Surrogate-model predictions for real and hypothetical materials (not calculations).

Calculations on the CdAlCl4 homobilayer with ML-r2SCAN+rVV10 (remark: this method failed a lab check) yield a separation energy per unit area of 0.165 J/m². Calculations on the Mn2NiSe4 homobilayer with ML-r2SCAN+rVV10 (remark: this method failed a lab check) yield a separation energy per unit area of 0.471 J/m². Calculations on the VOBr2 homobilayer with ML-r2SCAN+rVV10 (remark: this method failed a lab check) yield a separation energy per unit area of 0.235 J/m². Calculations on the TaTiS4 homobilayer with ML-r2SCAN+rVV10 (remark: this method failed a lab check) yield a separation energy per unit area of 0.340 J/m². Calculations on the TiSe2 homobilayer with ML-r2SCAN+rVV10 (remark: this method failed a lab check) yield a separation energy per unit area of 0.329 J/m². With ML-r2SCAN+rVV10, we obtain for the PbAsO3F homobilayer (remark: this method failed a lab check) a separation energy per unit area of 0.426 J/m². Calculations on bilayer In2Nb5 with ML-r2SCAN+rVV10 (remark: this method failed a lab check) yield a separation energy per unit area of 0.430 J/m². With ML-r2SCAN+rVV10, we obtain for the SbSBr homobilayer (remark: this method failed a lab check) a separation energy per unit area of 0.252 J/m².